Surrogate-model predictions

| formula | functional | remark | work of separation [J/m²] |
|---|---|---|---|
| δ-Ni2Si(001) grown on hexagonal VB2(10-12) | estimated r2SCAN+rVV10 | - | 4.4 |
| Fm-3m Co2MnSi(111) on Im-3m Fe(111) | estimated r2SCAN+rVV10 | - | 5.9 |
| cubic GaAs(110) grown on δ-UO3(110) | estimated r2SCAN+rVV10 | - | 1 |
| B2 TbMg(110) grown on columbite CaNb2O6(100) | estimated r2SCAN+rVV10 | this method failed a lab check: work of separation | 0.8 |
| orthorhombic PdGe(101) grown on hexagonal Dy(10-10) | estimated r2SCAN+rVV10 | - | 3.1 |
| cubic ZrN(100) grown on cubic Pd13Te3(100) | estimated r2SCAN+rVV10 | - | 3 |
| tetragonal CdZnTe2(001) [zincblende (100)] grown on cubic FeSi(100) | estimated r2SCAN+rVV10 | - | 1.6 |
| Ti-terminated 211 MAX-structured Ti2AlN(0001)/Cd(0001) interface | estimated r2SCAN+rVV10 | this method has passed no lab check, and failed one on pairs that react | 3 |